Estimated by a model fitted to DFT

According to ML-estimated r2SCAN+rVV10, face-centered cubic Pb(100) deposited on tetragonal BaO2(001) (remark: this method failed a lab check: work of separation) has a work of separation of 0.5 J m-2.
At the ML-estimated r2SCAN+rVV10 level, tetragonal TiSb2(112) deposited on cubic LaZn(110) shows a work of separation of 2 J m-2.
At the ML-estimated r2SCAN+rVV10 level, B35 CoSn(10-10) deposited on cubic CsPbCl3(100) (remark: this method failed a lab check: work of separation) shows a work of separation of 1 J m-2.
According to ML-estimated r2SCAN+rVV10, Fm-3m Al(100) on I41/amd ScPO4(110) (remark: this method failed a lab check: work of separation) has a work of separation of 0.5 J m-2.
At the ML-estimated r2SCAN+rVV10 level, Pnma CaH2(011) on Cmce BaB2Se6(001) shows a work of separation of 0.4 J m-2.
At the ML-estimated r2SCAN+rVV10 level, MoB(110) with a CoAl(110) overlayer (remark: this method has passed no lab check, and failed one on pairs that react) shows a work of separation of 4 J m-2.
According to ML-estimated r2SCAN+rVV10, P-3m1 Sb2Te(0001) on P63/mmc Ti2AlN(0001) has a work of separation of 2.6 J m-2.
According to ML-estimated r2SCAN+rVV10, marcasite-type NiSb2(110) deposited on orthorhombic ZnAs(010) (remark: this method failed a lab check: work of separation) has a work of separation of 1.3 J m-2.
According to ML-estimated r2SCAN+rVV10, Fd-3m LuIr2(100) on I4/mmm Y2BiO2(101) has a work of separation of 2.2 J m-2.
According to ML-estimated r2SCAN+rVV10, hexagonal Sc5Si3(0001) deposited on hexagonal Si3N4(0001) (remark: this method failed a lab check: work of separation) has a work of separation of 4.1 J m-2.
At the ML-estimated r2SCAN+rVV10 level, tetragonal CuAu(101) deposited on cubic NaCl(100) (remark: this method failed a lab check: work of separation) shows a work of separation of 0.4 J m-2.
At the ML-estimated r2SCAN+rVV10 level, W5Si3(101) with a Co(0001) overlayer (remark: this method has passed no lab check, and failed one on pairs that react) shows a work of separation of 4.3 J m-2.
According to ML-estimated r2SCAN+rVV10, P63/mcm Hf5Si3(10-10) on R-3c LaAlO3(11-20) (remark: this method failed a lab check: work of separation) has a work of separation of 2.5 J m-2.
At the ML-estimated r2SCAN+rVV10 level, hexagonal NbSe2(0001) deposited on NaCl-type TbAs(100) shows a work of separation of 0.8 J m-2.
According to ML-estimated r2SCAN+rVV10, P4/mbm YB4(100) on P4/nmm ThOTe(001) (remark: this method failed a lab check: work of separation) has a work of separation of 0.8 J m-2.
At the ML-estimated r2SCAN+rVV10 level, cubic Laves phase MgCu2(100) deposited on trigonal Co2AlSi2(0001) shows a work of separation of 2.7 J m-2.